Rough figures, taken from calculations and perturbed at random

We ran approximate r2SCAN on vacancy-mediated As diffusion in C (space group Fd-3m) (diamond-cubic, on C's site, paired with a vacancy of C, charge -1) (remark: r2SCAN's barrier changed by -0.77 eV from the smaller supercell to the larger, so it may not be converged in the cell's size) and found that its migration barrier (in all three dimensions) is 8.72 eV.

When the C_Al-Si_Al complex in α-Al2O3 (space group R-3c) is calculated with approximate HSE06, the ε(+1/0) referenced to the valence band edge is 4.43 eV.